Surrogate-model predictions

θ-Al2O3, La substituting for Al immediately neighbouring an interstitial Cu atom | ML-predicted HSE06 (remark: shallow levels aren't counted) | depth of the +1/-1 level below the CBM 0.77 eV
3C-SiC, Cl_C-V_C pair | surrogate HSE06 | neutral complex dissociation energy 1.94 eV
wurtzite GaN, Mg occupying one Ga site in the first coordination shell of a vacancy on the N sublattice | surrogate HSE06 (remark: shallow levels aren't counted) | ε(+2/0) above the valence band maximum 0.77 eV
beta-Ga2O3, C in place of one Ga atom next to Ge at a Ga site | ML-HSE06 | binding energy (positive if they attract) (between neutral defects) 0.46 eV
h-BN (P63/mmc), one Be atom in an interstitial position directly beside one H atom in an interstitial position | ML-HSE06 (remark: shallow levels aren't counted) | transition level above valence band (+1/-1) 4.99 eV
wurtzite ZnO, S on O's site next to Ti on Zn's site | ML-estimated HSE06 | binding energy for all-neutral constituents -0.08 eV
alpha-quartz SiO2, nearest-neighbour configuration of the K_Si substitutional defect and Nb at a site normally held by Si | ML-HSE06 (remark: shallow levels aren't counted) | ε(+1/0) − E_V 1.15 eV
Si-I, Bi on Si's site next to interstitial Na | ML-predicted HSE06 (remark: shallow levels aren't counted) | +1/0 thermodynamic level (from VBM) 0.95 eV
monoclinic ZrO2, substitutional B on the Zr site directly beside Hf on the Zr sublattice | ML-predicted HSE06 (remark: shallow levels aren't counted) | transition level for 0/-1 relative to the VBM 1 eV
HfZrO4 (Pc), Al_Zr-Ca_Hf complex, an ordered alloy | ML-estimated HSE06 (remark: shallow levels aren't counted) | -1/-3 level relative to the VBM 1.71 eV
2H-MoS2 (P63/mmc), nearest-neighbor pair of zinc substituting for molybdenum and an Y_Mo substitution | surrogate HSE06 | complex binding energy with E_F at the valence band's top 0.91 eV
wurtzite AlN, vacancy of N next to interstitial Fe | ML-HSE06 | stabilization energy of the pair in v_N(+2) + Fe_i(+2) → v_N–Fe_i(+4) -1.21 eV